A fitted model's guesses for known or invented materials

crystal & symmetry & system & theory & remark & transition level above valence band (+1/0) [eV] \\
\hline
Li$_2$Al$_2$SeS$_3$ & C2 & v$_{Li}$ & ML-r2SCAN+rVV10 with HSE06 band edges & further charges may be stable & 0.5 \\
Ga$_3$AlP$_4$ & P$\bar{4}$3m & Ge$_{Ga}$ & ML-DD-RSH-CAM & further charges may be stable & 2.3 \\